Calculated results with some random noise added

| Crystal | Space group | System | Theory | Remark | Result |
|---|---|---|---|---|---|
| corundum (Al2O3) | - | C in place of one Al atom | approximate HSE06 | the host may rearrange around C_Al(-3) | location of ε(-1/-3) above the valence band edge 5.49 eV |
| Hf0.5Zr0.5O2 in hafnia's polar orthorhombic form, with Hf and Zr in alternate (001) planes | - | nearest-neighbor pair of Ti on the Hf site and Sc at a Hf site | approximate HSE06 | - | thermodynamic charge transition level (-2/-3) from the valence band 5.08 eV |
| monoclinic ZrO2 | - | Ge on Zr's site next to interstitial O | approximate HSE06 | - | E(+1/0) − E_VBM 1.19 eV |
| polar orthorhombic HfO2 | - | La_Hf-H_i pair | approximate HSE06 | - | transition level for 0/-2 relative to the VBM 3.96 eV |
| 4H-SiC | - | Sc_Si-Ti_Si complex | approximate HSE06 | - | energy of the 0/-1 transition above the valence band top 0.47 eV |
| wurtzite GaN | P63mc | Cd on Ga's site next to Mn on Ga's site | approximate HSE06 | - | 0/-1 thermodynamic level (from VBM) 1 eV |
| diamond cubic Si | Fd-3m | first-neighbour pair formed by substitutional Se on the Si site and an interstitial O atom | approximate HSE06 | - | position of the +2/+1 level above the VBM 0.44 eV |